Estimates for ideal, clean interfaces

the MoP(10$\bar{1}$0)/BaS(100) interface was studied in ML-predicted r²SCAN+rVV10 (remark: this method failed a lab check: work of separation), where its work of separation W$_{sep}$ equals 0.7 J/m².